Estimates, from a fitted model

# ML-estimated formation enthalpy [eV/atom]; ML-estimated bulk modulus [GPa]
Cr1 H2 O5 Zn1, -1.5 45.3
Nb3As2, -0.65 173
Fe1 Ge3 Se4, -0.29 42.3
RbSnCl2Br, -1.5 17.4
Ni2 Yb3 (R3̄), -0.30 45.7
Bi8 I2 O11, -1.2 39.7
Ba3 Ge1, -0.40 16.9
Al2 Ir1, -0.8 178
Ca1 Zn13, -0.16 77
C2 O4 Sr2, -2.3 57
Ba3LaNi15, -0.12 106
Bi₂Se₁.₅₈Te₁.₄₂ (R3̄m), -0.23 40.7
Ag2 Mn1 S4 Sn1, -0.51 52
Cr1 Ru3 (Fm3̄m), 0.03 260
Co3O, -0.46 174
NbN0.954Sb0.106, -1.1 259
In2Cu, -0.08 73
Ga4 S3, -0.71 42.4
Cs1 F4 Sc1, -3.9 40.8
Be1 Cl6 Pd2, -1.0 14.9
Ba1 Bi3 Br3 O10, -0.9 42.8
Mg1 Si2, -0.03 63
Mo₀.₈₇Ni₀.₁₃, 0.02 265
Br12 Se1 Te2 (R3̄c), -0.36 11.1